Machine-learning estimates, not calculations

Within ML-predicted r²SCAN+rVV10, the rhombohedral KHoS2(10-14)/tetragonal Ba2SnO4(001) interface is found to have an ideal work of separation of 1.1 J/m2. the rhombohedral NaHF2(01-12)/tetragonal SnO2(100) interface was studied in ML-predicted r²SCAN+rVV10, where its ideal work of separation equals 1.2 J/m2. Within ML-predicted r²SCAN+rVV10, Pd(111) on a MnP-structured PtSi(011) substrate (remark: this method has passed no lab check, and failed one on pairs that react) is found to have an ideal work of separation of 3.7 J/m2. the rhombohedral Ga2O3(01-12)/rhombohedral AgScO2(0001) interface was studied in ML-predicted r²SCAN+rVV10, where its ideal work of separation equals 1.1 J/m2.